Task: estimate the ML-r2SCAN+U+rVV10 result for NbZrCl6 (P-31m).
Answer: predicted least direct gap 1.21 eV

Q: What does ML-HSE06 give for SrVPO6 (C2/m)?
A: The predicted least direct gap is 3.47 eV.

Task: estimate the ML-HSEsol result for ZrZn<sub>6</sub>Ba<sub>6</sub>S<sub>14</sub> (I4/mcm, #140).
Answer: predicted least direct gap 2.72 eV

Task: estimate the ML-HSEsol result for RuCd<sub>3</sub>Mg<sub>8</sub>S<sub>12</sub> (P1, #1).
Answer: predicted least direct gap 2.38 eV

Task: estimate the ML-PBE0 result for Cd<sub>2</sub>Hf<sub>3</sub>Ca<sub>9</sub>O<sub>17</sub> (Pc, #7).
Answer: predicted least direct gap 5.47 eV

Task: estimate the ML-r2SCAN+rVV10 result for Rb3Y2BiPb2S8 (P-1).
Answer: predicted least direct gap 2.41 eV

Task: estimate the ML-r2SCAN+U result for SnMnZnF<sub>6</sub> (P-31c, #163).
Answer: predicted least direct gap 3.49 eV

Task: estimate the ML-r2SCAN result for In<sub>2</sub>ZnCu<sub>2</sub>S<sub>5</sub> (Cm, #8).
Answer: predicted least direct gap 0.37 eV

Task: estimate the ML-HSE06 result for UCdLiTe<sub>3</sub> (Cmcm, #63).
Answer: predicted least direct gap 1.18 eV

Q: What does ML-r2SCAN give for NbRuMgO<sub>6</sub> (P4<sub>2</sub>nm, #102)?
A: The predicted least direct gap is 0.96 eV.

Task: estimate the ML-r2SCAN+U result for Na5Al(PO4)2F2 (P-3).
Answer: predicted least direct gap 5.70 eV

Q: What does ML-HSE06 give for FeCrGeO6 (P42nm)?
A: The predicted least direct gap is 1.73 eV.

Q: What does ML-GW (G₀W₀@r2SCAN) give for LiAsF6 (R-3)?
A: The predicted least direct gap is 9.49 eV.

Q: What does ML-r2SCAN give for InGeO<sub>3</sub> (Pnma, #62)?
A: The predicted least direct gap is 1.71 eV.

Q: What does ML-r2SCAN give for PaInN<sub>2</sub> (R3m, #160)?
A: The predicted least direct gap is 1.56 eV.

Q: What does ML-HSE06 give for ZnMgH<sub>24</sub>N<sub>16</sub>O<sub>32</sub> (Cc, #9)?
A: The predicted least direct gap is 4.41 eV.

Q: What does ML-r2SCAN give for BeMnSrRaSbH<sub>10</sub> (P3m1, #156)?
A: The predicted least direct gap is 1.54 eV.

Q: What does ML-r2SCAN give for Ga<sub>3</sub>Sr<sub>8</sub>P<sub>9</sub> (P2<sub>1</sub>/c, #14)?
A: The predicted least direct gap is 1.26 eV.

Q: What does ML-HSE06 give for Sn<sub>3</sub>TlEr<sub>3</sub>K<sub>3</sub>BSe<sub>13</sub> (Cmcm, #63) (remark: 4f levels left out)?
A: The predicted least direct gap is 1.92 eV.

Task: estimate the ML-r2SCAN result for Y<sub>2</sub>Si<sub>3</sub>N<sub>6</sub> (C2/m, #12).
Answer: predicted least direct gap 2.97 eV

Q: What does ML-r2SCAN give for SnZn<sub>2</sub>TiC<sub>3</sub>N<sub>8</sub> (Pmn2<sub>1</sub>, #31)?
A: The predicted least direct gap is 2.04 eV.

Q: What does ML-HSE06 give for Co<sub>2</sub>CuF<sub>6</sub> (P4<sub>2</sub>/mnm, #136)?
A: The predicted least direct gap is 3.11 eV.

Task: estimate the ML-SCAN result for TiBe<sub>4</sub>P<sub>4</sub> (P-42m, #111).
Answer: predicted least direct gap 0.75 eV

Task: estimate the ML-PBE0 result for KCeF5 (P21/c).
Answer: predicted least direct gap 5.80 eV

Q: What does ML-r2SCAN+rVV10 give for C6H9ClN2O6Pt (P21)?
A: The predicted least direct gap is 2.79 eV.

Task: estimate the ML-GW (G₀W₀@r2SCAN) result for iridium diarsenide (P2<sub>1</sub>/c, #14).
Answer: predicted least direct gap 1.42 eV

Q: What does ML-HSE06 give for CrUI2Cl4 (Amm2)?
A: The predicted least direct gap is 2.05 eV.

Q: What does ML-HSE06 give for Fr<sub>4</sub>Br<sub>3</sub>F (Cmmm, #65)?
A: The predicted least direct gap is 4.93 eV.

Task: estimate the ML-r2SCAN result for Hf<sub>7</sub>Ti<sub>6</sub>O<sub>26</sub> (P2<sub>1</sub>, #4).
Answer: predicted least direct gap 3.41 eV

Task: estimate the ML-HSE06 result for AgY<sub>2</sub>LiSe<sub>4</sub> (P1, #1).
Answer: predicted least direct gap 2.46 eV

Q: What does ML-r2SCAN+U give for In<sub>2</sub>CoLa<sub>3</sub>O<sub>9</sub> (P-3m1, #164)?
A: The predicted least direct gap is 2.71 eV.

Task: estimate the ML-HSE06 result for NaNd2TmSe2O11 (P-1) (remark: 4f levels left out).
Answer: predicted least direct gap 5.17 eV